## Ta2Si4O13 in P321, neutral O vacancy, O-rich
ML-r2SCAN results
E_form: 5.44 eV

## Y2FeNi3 in P63/mmc, neutral Fe vacancy, Fe-rich
ML-r2SCAN results
E_form: 1.21 eV